orthorhombic Zn<sub>8</sub>CuIr<sub>2</sub> [Immm] by ML-r2SCAN => reflectivity at 633 nm 62 %